Machine-learning estimates, not calculations

| crystal | theory | remark | result |
|---|---|---|---|
| P-31c Ti3O(10-11) on P-6m2 MoP(10-11) | ML-predicted r2SCAN+rVV10 | - | ideal work of separation (W_sep) 4.16 J/m² |
| rhombohedral NaHoS2(10-11) with a NaCl-type LiH(100) overlayer | ML-predicted r2SCAN+rVV10 | - | ideal work of separation (W_sep) 0.39 J/m² |
| P4/mmm TiAl(001) on Pnma PdSi(111) | ML-predicted r2SCAN+rVV10 | - | ideal work of separation (W_sep) 4.16 J/m² |
| Co(0001) on PbWO4(001) (scheelite structure) | ML-predicted r2SCAN+rVV10 | this method failed a lab check: a work of adhesion's change between two substrates | separation work 0.88 J/m² |
| palmierite-type Ba3V2O8(0001) with a trigonal GaPO4(10-10) overlayer | ML-predicted r2SCAN+rVV10 | - | ideal work of separation (W_sep) 0.45 J/m² |
| Fe(110) deposited on NiSi2(111) | ML-predicted r2SCAN+rVV10 | this method has passed no lab check, and failed one on pairs that react | separation work 3.65 J/m² |
| layered hexagonal MgMoN2(10-12) with a cubic FeCo(110) overlayer | ML-predicted r2SCAN+rVV10 | this method failed a lab check: work of separation | ideal work of separation (W_sep) 3.17 J/m² |
| B1 LiF(100) with a hexagonal Ru2B3(10-12) overlayer | ML-predicted r2SCAN+rVV10 | this method failed a lab check: work of separation | ideal work of separation (W_sep) 0.67 J/m² |